Neural-network predictions for real and hypothetical materials (not simulated directly):

ML-DFT-r2SCAN predicts that Au5Ge14K2La6Se9 (P4mm, No. 99) has an imaginary part of the dielectric constant at a wavelength of 633 nm of 12.7.